These calculated values have been blurred a little, so none is exact.

We consider WSeTe on Mo0.5W0.5Se2, for which the approximate r2SCAN+rVV10 with HSE06 band edges electron barrier from the lower sheet into the upper is 0.71 eV.
If you need the transition level above valence band (0/-1) for F on O's site next to a vacancy of La in rhombohedral LaAlO3 (R-3c), approximate PBE0 gives about 0.9 eV.
The entry for interstitial H next to interstitial H in CaF2 (Fm-3m) records the approximate DFT (r2SCAN) metastable transition level above valence band (-1/-2) as about 5.63 eV.
Within the approximate HSE06 + spin-orbit coupling approximation, the electron barrier from the first layer into the second for Ge/ZnSe0.9375Te0.0625 on Ge(110) (remark: this method failed a lab check: barrier for electrons) takes the value about 0.2 eV.
Approximate DFT (r2SCAN) | an interstitial Na atom at the Si0.75Ge0.25-on-Si(001) interface (0.84×10¹⁴ per cm²) (remark: the alloy is an ordered stand-in) | segregation energy (from the interior of Si) | about -0.14 eV
Approximate hybrid DFT (HSE06) predicts the binding energy (positive if they attract) (Mg_Ga(-1) + v_Ga(-2) → Mg_Ga–v_Ga(-3)) for a magnesium–vacancy defect pair (Mg(Ga)–V(Ga)) in β-gallia (remark: Mg_Ga–v_Ga(-3) may not be converged; Mg_Ga–v_Ga can rearrange into a lower defect; the host may rearrange around v_Ga(-2); v_Ga can rearrange into a lower defect) to be about -0.37 eV.
What does approximate DFT (r2SCAN) give for the segregation energy at the deepest site of Hf dissolved in Ag at 800 K? 0.0 eV.
Using approximate hybrid DFT (HSE06), we find that the binding energy (positive if they attract) (N_O(0) + v_Ga(-3) → N_O–v_Ga(-3)) for a nitrogen–vacancy defect pair (N(O)–V(Ga)) in InGaZnO4 (IGZO) (#10, an ordered alloy) (remark: v_Ga can rearrange into a lower defect) is about -0.17 eV.
